Crystal & Symmetry & Theory & Hole mass [m_e] \\
\hline
MoNa$_{3}$O$_{4}$F & No. 62 & ML-r2SCAN & 8.3 \\
CrPbF$_{5}$ & No. 19 & ML-r²SCAN+U & 11.6 \\
layered perovskite TiLaKO$_{4}$ & - & ML-r2SCAN & 4.9 \\
yttrium metaborate (YB$_{3}$O$_{6}$) & No. 60 & ML-r²SCAN+rVV10 & 2.68 \\